# Output of a DFT surrogate for known or invented materials

monoclinic HgFe2(AsO4)2(OH)2 in C2/m by ML-r²SCAN+U => first-moment Debye temperature 1040 K
hexagonal LaIr3Au2 in P6/mmm by ML-r²SCAN => atomic volume 18.8 Å3/atom
Cr3FeZn in Pmmn by ML-r²SCAN => real part ε1 of the complex permittivity for 633 nm light 8.7
Cs3La3HfS8 in R-3m by ML-r²SCAN with spin–orbit coupling => r2SCAN+SOC band gap 2.41 eV
BaCu6Te6Se in P2 by ML-r²SCAN => ωp,min 0.28 eV
orthorhombic YTh4 in Immm by ML-r²SCAN => C11 99 GPa
Ca5Mg5Bi4Sb16 in R3 by ML-r²SCAN+rVV10 shifted to the HSE06 gap => optical birefringence at 589 nm 0.64
tetragonal Sc3CrIn4 in P4/mmm by ML-r²SCAN => sound velocity vT (shear mode) 2.67 km s⁻¹
triclinic Pt9H6O7Sr in P-1 by ML-r²SCAN+rVV10 => elastic modulus (E) 91 GPa
Im-3m Li(100) on Fm-3m Pt(111), fit 3 by ML-r²SCAN+rVV10 => shortest distance across the interface 2.44 Å
tetragonal Ti3InZn2 in P4/mmm by ML-r²SCAN => imaginary dielectric function ε2 (interband only) at 2 eV 18.3
monoclinic Hg2InAlCl4 in Cm by ML-r²SCAN+rVV10 shifted to the HSE06 gap => long-wavelength index of refraction 2.67
Ba2SrHf4Ge2F30 in C2/c by ML-r²SCAN => Poisson ratio (ν) 0.286
Sr7Mg8ScZn3Fe7Rh14 in I-4m2 by ML-r²SCAN => Debye temperature 285 K
trigonal Ni4Al7Se2 in P-3m1 by ML-r²SCAN => DOS at EF 0.312 per eV per atom
monoclinic K42Ag10MnS27 in C2 by ML-r²SCAN => net magnetization 0.026 T
monoclinic V6Zn2Cu4Ni3O24 in C2/c by ML-r²SCAN+U => density of states effective mass of holes 8.0 mₑ
tetragonal Zn4TeSe2S in I-42m, T = 300 K by ML-r²SCAN => frequency at which the normalised accumulated lattice thermal conductivity reaches 90% 83 cm^-1
ScTiSb in Pnma by ML-r²SCAN+rVV10 => resistivity × MFP, worst axis 88 ×10⁻¹⁶ Ω m²
monoclinic Tb2Ti2AgP in Cc by ML-r²SCAN => spin-orbit-corrected cohesive energy E_coh 4.58 eV per atom
rhombohedral Zn2B3AsO12 in R3 by ML-r²SCAN => sound velocity vT (shear mode) 3.06 km s⁻¹
tetragonal MgGa6GeP8 in I-42m by ML-r²SCAN => density 3.80 g/cm3
tetragonal Sc3BiGa12 in P4/mmm by ML-r²SCAN => DOS at EF 0.398 per eV per atom
Sr2Mg2SiMoN6 in P-1 by ML-r²SCAN => magnetic moment per atom 0.000 μB per atom